Machine-learning estimates for materials that may not exist (not first-principles results)

Within ML-r2SCAN+rVV10 and r2SCAN, ordered Cd0.5Zn0.5Te0.5Se0.5 (#160) is found to have a max. longitudinal piezo coefficient d of 1.8 pC/N.
ordered AlAs0.25P0.75 (#38) was studied in ML-r2SCAN+rVV10 and r2SCAN, where its max. longitudinal piezo coefficient d equals 0.3 pC/N.